Machine-learning estimates for real and hypothetical materials (not simulated directly)

Within ML-r2SCAN+rVV10 with HSE06 band edges, the point defect v_H in monoclinic HgC₄N₂H₄Cl₂ (space group #12) (remark: further charges may be stable) is found to have a transition level above valence band (0/-1) of 3.00 eV. A (0001)-oriented surface of hexagonal HgN₂Ti (space group #194) was studied in ML-r2SCAN+rVV10, where its surface energy equals 1.15 J/m². cubic ordered Ba₀.₅Ca₀.₅S (space group #227) was studied in ML-DFT (r2SCAN) (remark: without LO-TO splitting), where its top optical phonon equals 259 cm⁻¹. Y(0001) on BeO(10−10) (wurtzite structure) was studied in ML-r2SCAN+rVV10 (remark: this method failed a lab check), where its work of separation equals 1.09 J/m². Within ML-r2SCAN+rVV10, Na8CoV4Y3H24 (space group Pm-3m) is found to have an energy of formation of -0.36 eV per atom. Within ML-DFT (r2SCAN), tetragonal B₂BeNi₅ (space group #140) is found to have a bulk modulus of 239 GPa. rhombohedral CuP₂Rb₅ (space group #166) (300 K) was studied in ML-r2SCAN+rVV10, where its isotopically pure lattice thermal conductivity equals 0.60 W/(m K). Within ML-DFT (r2SCAN), a (0 0 1)-oriented surface of orthorhombic terbium(III) hydride (space group #51) (from the bulk band edges) (remark: 4f levels left out) is found to have an ionization potential of 4.10 eV. A (1 0 0)-oriented surface of monoclinic BiP₂S₆Tl (space group #4) (from the bulk band edges) was studied in ML-hybrid DFT (HSE06), where its ionization potential equals 6.46 eV. melt-quenched amorphous Ge₃₉As₁₂Sb₁₅Te₃₄ was studied in ML-r2SCAN+rVV10 (remark: a learned potential made the glass), where its density equals 5.54 g/cm³. Within ML-hybrid DFT (HSE06), rhombohedral BaCa₂O₃ (space group #155) is found to have an electronic permittivity of 3.52. Within ML-r2SCAN with hybrid band edges, an a-Al₀.₇La₀.₃O₁.₅/1L-WSe₂ stack (remark: a learned potential made the glass; this method failed a lab check) is found to have an electron barrier of 2.18 eV.